Calculated results with some random noise added

| compound | space group | case | functional | remark | result |
|---|---|---|---|---|---|
| alpha-Al₂O₃ | R-3c, No. 167 | (C_O–N_O) defect complex | approximate HSE06 | - | triple acceptor level (3−/2−) above E_v 5.41 eV |
| monoclinic HfO₂ | P2₁/c, No. 14 | (Si_Hf–Y_Hf) defect complex | approximate HSE06 | the host may rearrange around Si_Hf–Y_Hf(+1) | complex binding energy (positive means attraction) for Si_Hf• + Y_Hf× ⇌ (Si_Hf-Y_Hf)• 1.26 eV |